Estimated by a model fitted to DFT

Formula & Symmetry & System & Theory & Remark & Result \\
\hline
ZnO & - & interstitial N atom, q = 0, wurtzite & surrogate HSE06 & - & energy barrier for diffusion (excluding formation) 1.94 eV \\
InP & F-43m & vacancy-mediated chlorine diffusion, zinc-blende, on P's site, paired with a vacancy of P, charge +1 & ML-r2SCAN & - & migration enthalpy 2.17 eV \\
alpha-Al2O3 & - & Sb replacing an Al atom next to an Y atom occupying an Al site & estimated HSE06 & - & binding energy of the pair in charge state 0 0.25 eV \\
tungstenite (WS2) & P63/mmc & Ag atom occupying a W site paired with a C atom occupying a S site & ML-predicted HSE06 & - & binding energy (attraction positive) for Ag_W(-1) + C_S(-1) → Ag_W–C_S(-2) 0.34 eV \\
wurtzite GaN & P63mc & complex of an interstitial Cl atom and Be at a site normally held by Ga at nearest-neighbour separation & ML-HSE06 & shallow levels aren't counted & 0/-1 thermodynamic level below the CBM 0.17 eV \\
AlAs & F-43m & P_As bound to a nearest-neighbour As vacancy, q = -1, zinc-blende & estimated HSE06 & - & migration barrier 2.51 eV \\
Si-I & - & complex of Fe substituting for Si and interstitial F at nearest-neighbour separation & estimated HSE06 & - & binding energy with pair and constituents neutral 0.75 eV \\
ZnSe & - & Se-site C with an adjacent Se vacancy carrying total charge 0, zinc-blende & ML-estimated r2SCAN & - & migration barrier 2 eV \\
w-AlN & - & Li_i defect in the first coordination shell of Mn occupying one Al site & surrogate HSE06 & shallow levels aren't counted & energy of the +2/+1 transition above the valence band top 0.7 eV \\
monoclinic ZrO2 & - & Ca_Zr-Hf_Zr pair & ML-HSE06 & shallow levels aren't counted & transition level for 0/-2 relative to the VBM 1.26 eV \\
Hf0.5Zr0.5O2 in hafnia's polar orthorhombic form, with Hf and Zr in alternate (001) planes & - & single Sb atom replacing Zr paired with a vacancy on the Hf sublattice at nearest-neighbour distance & ML-HSE06 & - & binding energy of the neutral pair 3.19 eV \\
ferroelectric orthorhombic HfO2 & - & C on O's site next to P on Hf's site & ML-predicted HSE06 & shallow levels aren't counted & +5/+3 level, VBM-referenced 2.6 eV \\